Approximate values from a learned model for known or invented materials (not calculations):

Formula; Theory; Remark; Young's modulus [GPa]
non-crystalline Ta2O5-GeO2-SrO (molar ratio 38.9:34.7:26.4); ML-r²SCAN+rVV10; a learned potential made the glass; 76